Neither calculated nor measured, every value below is a machine-learned model's estimate of what the named method would find. Some random noise has been added.

Evaluating the relaxed work of separation (impurity left on the energetically preferred surface) for Ni(111) bonded to Y$_2$SiO$_5$(-111) with 7.9 atoms of Zr per square nanometre in between (remark: this method failed a lab check: a work of adhesion's change between two substrates) with ML-r²SCAN+rVV10 gives about 2.0 J m-2.
If ML-r²SCAN is used for S at an interstitial site located at the Si(110)/YZn$_3$ boundary (remark: an idealized interface), the resulting interfacial segregation energy (energy at the preferred interface site, taking the semiconductor interior as zero) is -3.1 eV.
Turning to C occupying one Ge site at an interface site in the Cr/Ge(001) stack (remark: an idealized interface), the ML-r²SCAN segregation energy (best interface site versus semiconductor bulk, negative values favour pile-up) amounts to -1.4 eV.
Based on ML-r²SCAN, the minimum segregation energy (interface minus semiconductor interior, at the most favourable site) for H at an interstitial site at the SiGe(001) face beneath a layer of Yb$_3$Si$_5$ (remark: an idealized interface) is estimated at -1.3 eV.
ML-HSE06 predicts the trap binding energy (last interstitial only, all species neutral, positive if trapped) for silicon containing the Pd_i defect attached to a single SbV defect to be 3.6 eV.
The ML-r²SCAN value of the interface segregation energy (referenced to the dopant inside the semiconductor, negative if the best interface site attracts it) for the TiPt$_3$/Ge(001) heterointerface hosting the Li interstitial (remark: an idealized interface) is -0.88 eV.
